Estimates, from a fitted model

For each compound: ML-estimated band-gap energy [eV]; ML-estimated atomic volume [Å³]; ML-estimated melting point [K]
AgIn2NaSe4 1.5, 27.7, 1061
In2O8P2SnY 3.3, 14.61, 1324
Cs2.4Rb3.6ZnTe4 (P6_3mc) 2.7, 44.4, 1014
Co(ClO3)3 4.5, 14.29, 455
Ba0.8Sr0.2CuSeF 2.9, 20.1, 1374
CuMnSbTe3 0.51, 27.3, 899
H0.87Na0.13Li5N2 2.8, 9.93, 951
Sm1.2Pr2.8Se3O4 1.8, 19.91, 1801